Output of a DFT surrogate for materials that may not exist

ML-r²SCAN+rVV10 predicts that Tl6BrCl5 (space group #12) has a predicted band-gap energy of 2.49 eV.
ML-r2SCAN gives Y5PbS4 (space group #12) a predicted band-gap energy of 0.00 eV.
ML-r²SCAN+rVV10 predicts that La3PaS7 (space group #63) has a predicted band-gap energy of 1.61 eV.
ML-r2SCAN predicts that Tl5Ag2Au5 (space group #12) has a predicted band-gap energy of 0.00 eV.
ML-r2SCAN predicts that Hf2Zr4Ga2AlC4 (space group #187) has a predicted band-gap energy of 0.00 eV.
ML-r2SCAN predicts that NbPd6Cu5 (space group #65) has a predicted band-gap energy of 0.00 eV.
ML-r2SCAN gives Li4O(CO3) (space group #7) a predicted band-gap energy of 5.79 eV.
ML-r²SCAN+rVV10 predicts that Ca12Mg8Te5P5N5 (space group #14) has a predicted band-gap energy of 1.84 eV.
ML-r2SCAN gives Mg8IrZn2 (space group #44) a predicted band-gap energy of 0.00 eV.
ML-r2SCAN gives Sn7GeTe8 (space group #143) a predicted band-gap energy of 0.51 eV.
ML-r2SCAN predicts that Sc2Ti2GeN2 (space group P-31m) has a predicted band-gap energy of 0.00 eV.
ML-r2SCAN predicts that AgNiVO4 (space group #62) has a predicted band-gap energy of 1.88 eV.